# Surrogate-model predictions (not first-principles results)

ML-r2SCAN+U run on Ac7PrNp8Ge8O48 [P-1] (remark: 4f levels left out) finished: predicted band-gap energy = 1.44 eV
ML-HSE06 + SOC run on AlAsSb (Sb content 56.25%)/InAs heterojunction, pseudomorphic on Al0.125Ga0.875Sb(001) (remark: this method failed a lab check) finished: valence band step from InAs to AlAs0.4375Sb0.5625 = 0.05 eV
ML-DFT-r2SCAN run on Ti3CN [Fddd], (010) surface finished: workfunction = 3.27 eV
ML-r2SCAN+rVV10 run on C [P63/mmc], dilute limit of Sn doping finished: ΔH_sol (elemental solute reference) = 7.28 eV